HfVSnSe (P-3m1) | ML-DFT-r2SCAN | N(E_F) 0.455 per eV per atom
AlAg10Pd6Pt3 (P-31m) | ML-DFT-r2SCAN | N(E_F) 0.335 per eV per atom